A machine-learned model estimated all of the following values to approximate the stated functional; they are not calculations or measurements. Some random noise has been added.

Using ML-predicted HSE06, we find that the defect binding energy (pair and separate parts all uncharged, positive means bound) for the Cr_Si substitutional defect directly beside the Ba-on-Si substitution in SiGe is 1.14 eV.
The interstitial trapping energy (energy before capture minus energy after, neutral charge states throughout) that ML-predicted HSE06 assigns to an interstitial Ni atom attached to the Be3V complex in Si is 1.76 eV.
Checked the ML-predicted HSE06 pair stabilization energy (energy saved by combining two neutral defects into a neutral complex) for the nearest-neighbour pair of a substitutional P atom and one Ba atom in place of a host Ge atom in germanium and got 1.94 eV.
ML-predicted HSE06 | a vacancy on the Si sublattice in SiGe, ordered as zinc blende (the real alloy is random) after capturing an interstitial Mn atom | pair binding strength (energy by which the neutral pair lies below its separate neutral constituents) | 2.97 eV
